Surrogate-model predictions for possibly hypothetical materials.

When Sc2Zn11Ni6Pt9 in #3 is calculated with ML-r2SCAN meta-GGA, the shear modulus is 61 GPa.
When La2Ni3InSi4 in #115 is calculated with ML-r2SCAN meta-GGA, the shear modulus is 67 GPa.
When BiMo2O7 in #2 is calculated with ML-r2SCAN meta-GGA, the shear modulus is 47.2 GPa.
We ran ML-r2SCAN meta-GGA on Sb(CO4)(OLi) in #148 and found that its shear modulus is 42.4 GPa.
When Ru2Ni2Ga in #86 is calculated with ML-r2SCAN meta-GGA, the shear modulus is 94 GPa.
When La(OH)2F in #11 is calculated with ML-r2SCAN meta-GGA, the shear modulus is 28.0 GPa.
When Nb5V5Sb3C3 in #146 is calculated with ML-r2SCAN meta-GGA, the shear modulus is 95 GPa.
We ran ML-r2SCAN+rVV10 on Si16S31 in #1 and found that its shear modulus is 14.4 GPa.